Surrogate-model predictions

We ran ML-hybrid DFT (HSE06) on the complex formed by Cd on the Hf site and a N interstitial in monoclinic hafnia in #14 and found that its complex binding energy for Cd_Hf²⁻ + Nᵢ³⁻ ⇌ (Cd_Hf-Nᵢ)⁵⁻ (positive means attraction) is -0.95 eV.

We ran surrogate DFT (r2SCAN) on Ag hopping between interstitial positions in zirconium silicate in #141 (zircon-type, q = +2) and found that its migration barrier is 0.31 eV.

We ran ML-predicted DFT (r2SCAN) on S hopping between interstitial positions in zinc oxide in #186 (wurtzite, q = +4) and found that its migration barrier is 1.57 eV.

We ran ML-hybrid DFT (HSE06) on the complex formed by a Fe interstitial and a Mn interstitial in diamond cubic silicon in #227 (remark: shallow levels aren't counted) and found that its (2+/+) thermodynamic transition level above the valence band edge is 0.34 eV.

We ran ML-predicted DFT (r2SCAN) on S migration by the interstitial mechanism in La2O3 in P-3m1 (hexagonal, charge 0) and found that its migration barrier is 0.95 eV.

When the complex formed by Cl on the N site and F on the N site in h-boron nitride in #194 is calculated with ML-hybrid DFT (HSE06), the complex binding energy for Cl_N⁺ + F_N⁰ ⇌ (Cl_N-F_N)⁺ (positive means attraction) is 1.54 eV.

When the complex formed by Ga on the Mo site and a Be interstitial in molybdenite (molybdenum disulphide) in #194 is calculated with ML-estimated hybrid DFT (HSE06) (remark: shallow levels aren't counted), the (0/−) thermodynamic transition level above the valence band edge is 0.52 eV.

We ran surrogate hybrid DFT (HSE06) on C on O's site next to Ga on O's site in α-SnO in P4/nmm and found that its complex binding energy for C_O⁰ + Ga_O³⁺ ⇌ (C_O-Ga_O)³⁺ (positive means attraction) is 1.4 eV.

We ran ML-estimated hybrid DFT (HSE06) on the complex formed by F on the O site and a Mn interstitial in IGZO in #10 (ordered mixed crystal) and found that its complex binding energy for F_O⁺ + Mnᵢ⁰ ⇌ (F_O-Mnᵢ)⁺ (positive means attraction) is 0.16 eV.

We ran estimated hybrid DFT (HSE06) on Mo migration by the vacancy mechanism in SiC in P63mc (4H, on Si's site, paired with a vacancy of Si, charge -2) and found that its migration barrier is 3.95 eV.

When the complex formed by La on the Ga site and a H interstitial in zinc-blende gallium phosphide in #216 is calculated with ML-predicted hybrid DFT (HSE06), the complex binding energy for La_Ga⁰ + Hᵢ⁺ ⇌ (La_Ga-Hᵢ)⁺ (positive means attraction) is 0.46 eV.

When S hopping between interstitial positions in zinc selenide in #216 (zinc-blende, q = 0) is calculated with ML-estimated hybrid DFT (HSE06), the migration barrier is 0.75 eV.

We ran ML-estimated hybrid DFT (HSE06) on the complex formed by S on the O site and a Li interstitial in antiferrodistortive STO (remark: shallow levels aren't counted) and found that its (3+/+) thermodynamic transition level above the valence band edge is 1.52 eV.

When a hafnium divacancy in HZO in #7 (ordered mixed crystal) is calculated with ML-predicted hybrid DFT (HSE06) (remark: shallow levels aren't counted), the (0/−) thermodynamic transition level below the conduction band edge is 4.02 eV.

When the complex formed by P on the Al site and a H interstitial in theta-aluminum oxide is calculated with estimated hybrid DFT (HSE06), the complex binding energy for neutral defects (positive means attraction) is 2.63 eV.

When the complex formed by Na on the Ga site and Nb on the Ga site in cubic gallium arsenide is calculated with estimated hybrid DFT (HSE06), the complex binding energy for Na_Ga²⁻ + Nb_Ga⁰ ⇌ (Na_Ga-Nb_Ga)²⁻ (positive means attraction) is 0.13 eV.

When B on Ga's site next to Si on Ga's site in beta-Ga2O3 in C2/m is calculated with ML-hybrid DFT (HSE06) (remark: shallow levels aren't counted), the (2+/+) thermodynamic transition level below the conduction band edge is 3.8 eV.

We ran ML-estimated hybrid DFT (HSE06) on the complex formed by S on the P site and Zr on the In site in cubic indium phosphide in #216 and found that its complex binding energy for S_P⁺ + Zr_In⁺ + 2 e⁻ ⇌ (S_P-Zr_In)⁰ (positive means attraction) is -0.3 eV.

When the complex formed by Ta on the Cu site and a Cu vacancy defect in copper(I) oxide in #224 is calculated with ML-predicted hybrid DFT (HSE06), the complex binding energy for Ta_Cu²⁺ + Vac_Cu⁻ ⇌ (Ta_Cu-Vac_Cu)⁺ (positive means attraction) is 1.5 eV.

We ran surrogate hybrid DFT (HSE06) on the complex formed by F on the N site and a Be interstitial in alpha-gallium nitride and found that its complex binding energy for p-type limit, EF = Ev (positive means attraction) is -1.8 eV.

When C on O's site next to interstitial O in α-quartz SiO2 in P3221 is calculated with ML-hybrid DFT (HSE06), the complex binding energy for C_O⁰ + Oᵢ⁰ ⇌ (C_O-Oᵢ)⁰ (positive means attraction) is 4.55 eV.

When Zn migration by the interstitial mechanism in AlAs in F-43m (zinc-blende, charge +2) is calculated with ML-predicted DFT (r2SCAN), the migration barrier is 0.49 eV.

When Be migration by the vacancy mechanism in YOF in R-3m (rhombohedral, on Y's site, paired with a vacancy of Y, charge -4) is calculated with ML-predicted hybrid DFT (HSE06), the migration barrier is 2.32 eV.

When the complex formed by As on the N site and As on the N site in wurtzite aluminum nitride in #186 is calculated with ML-predicted hybrid DFT (HSE06) (remark: shallow levels aren't counted), the (2+/+) thermodynamic transition level above the valence band edge is 1.8 eV.

When the complex formed by Ge on the Hf site and Sn on the Hf site in hafnium silicate in #141 is calculated with ML-predicted hybrid DFT (HSE06), the complex binding energy for neutral defects (positive means attraction) is 0.03 eV.

We ran ML-estimated hybrid DFT (HSE06) on C on O's site next to Cu on Si's site in Si2N2O in Cmc21 and found that its complex binding energy for C_O⁺ + Cu_Si⁰ ⇌ (C_O-Cu_Si)⁺ (positive means attraction) is 3.27 eV.

When the complex formed by Ca on the Si site and a Si-on-N antisite in beta-silicon nitride is calculated with estimated hybrid DFT (HSE06), the complex binding energy for Ca_Si⁻ + Si_N⁺ ⇌ (Ca_Si-Si_N)⁰ (positive means attraction) is 2.82 eV.

We ran ML-predicted DFT (r2SCAN) on vanadium hopping between interstitial positions in yttria in #206 (bixbyite, q = +1) and found that its migration barrier is 1.42 eV.

We ran ML-predicted DFT (r2SCAN) on W hopping between interstitial positions in cadmium telluride in #216 (zinc-blende, q = 0) and found that its migration barrier is 0.87 eV.

When the complex formed by Fe on the Zr site and Li on the Zr site in baddeleyite (zirconium dioxide) is calculated with ML-hybrid DFT (HSE06), the complex binding energy for Fe_Zr⁰ + Li_Zr⁻ ⇌ (Fe_Zr-Li_Zr)⁻ (positive means attraction) is 0.64 eV.

We ran surrogate hybrid DFT (HSE06) on the complex formed by Be on the B site and In on the B site in cubic boron arsenide and found that its complex binding energy for n-type limit, EF = Ec (positive means attraction) is 0.01 eV.

When Zr on Ti's site next to interstitial F in rutile TiO2 in P42/mnm is calculated with ML-estimated hybrid DFT (HSE06) (remark: shallow levels aren't counted), the (0/−) thermodynamic transition level above the valence band edge is 0.69 eV.